Surrogate-model predictions for known or invented materials

Within ML-PBEsol, V₂InN (P6₃/mmc) is found to have a K_0 of 169 GPa.
Within ML-r²SCAN+U, BeV₄S₂O₁₆ (C2) is found to have a K_0 of 50 GPa.
Within ML-r2SCAN, La₈MgAl₂ (Immm) is found to have a K_0 of 33 GPa.
Within ML-r2SCAN, Dy₃Sn₃PtRhAu₃ (P1) is found to have a K_0 of 109 GPa.
SrCa4O5 (I222) was studied in ML-r2SCAN, where its K_0 equals 108 GPa.
La₇Ru₂Au₂ (Imm2) was studied in ML-r2SCAN, where its K_0 equals 47 GPa.
Within ML-r2SCAN, Na₂Ti₁₂NiSn₂Pd₄ (P222) is found to have a K_0 of 95 GPa.
Within ML-r2SCAN, Y4RhAl12 (I422) is found to have a K_0 of 88 GPa.
CaTb2TiRh8Si4C4 (C2/c) was studied in ML-r2SCAN, where its K_0 equals 184 GPa.
W8Rh (I4/mmm) was studied in ML-r2SCAN, where its K_0 equals 319 GPa.
Within ML-r2SCAN, SrCoNiPt (P3̄m1) is found to have a K_0 of 83 GPa.
Within ML-r2SCAN, Ba₃MgGe₈ (P3m1) is found to have a K_0 of 45 GPa.
Mg₅CuIn (P4/mmm) was studied in ML-r2SCAN, where its K_0 equals 48 GPa.
ZrV2Te4 (Cmc21) was studied in ML-r2SCAN, where its K_0 equals 50 GPa.
Zn2BeS3 (Cmc21) was studied in ML-r2SCAN, where its K_0 equals 84 GPa.
Within ML-r²SCAN+rVV10, Be₂TeS (P6̄m2) is found to have a K_0 of 78 GPa.
Within ML-r2SCAN, Ba2Zn3As2O2 (I4/mmm) is found to have a K_0 of 68 GPa.
HfAg₄ (Im3̄m) was studied in ML-r2SCAN, where its K_0 equals 113 GPa.
Within ML-r2SCAN, Ca₂MgO₃ (P2₁/m) is found to have a K_0 of 127 GPa.
CaMgZnN2 (P-62c) was studied in ML-PBEsol, where its K_0 equals 113 GPa.
Within ML-r2SCAN, Rh₂SiSr₃ (P4̄m2) is found to have a K_0 of 36 GPa.
Within ML-r²SCAN+rVV10, Sb₃NTe₃ (R3̄m) is found to have a K_0 of 38 GPa.
Within ML-r²SCAN+rVV10, CuSbS₂ (R3m) is found to have a K_0 of 64 GPa.
Within ML-r²SCAN+rVV10, AgBi3 (P-1) is found to have a K_0 of 42 GPa.
Within ML-r2SCAN, HoFe2Co2Al8 (P4/nmm) is found to have a K_0 of 119 GPa.
Within ML-r²SCAN+rVV10, Ga₂PbOCl₆ (P2₁/c) is found to have a K_0 of 18 GPa.
Within ML-r2SCAN, La₂₆Sc₁₁InIr₄ (I4̄2m) is found to have a K_0 of 36 GPa.
CaHf₄Sc₁₀U₇O₃₆ (R3m) was studied in ML-r2SCAN, where its K_0 equals 177 GPa.
Within ML-r2SCAN, Y₆AlCoRu₆ (Cmcm) is found to have a K_0 of 117 GPa.
Y₁₂Ga₃BSe₈ (Fddd) was studied in ML-r²SCAN+D4, where its K_0 equals 74 GPa.
Within ML-r2SCAN, Y7Ta8N16 (R-3m) is found to have a K_0 of 251 GPa.
Within ML-r2SCAN, Zn4Cu3SbPd24 (P-6m2) is found to have a K_0 of 172 GPa.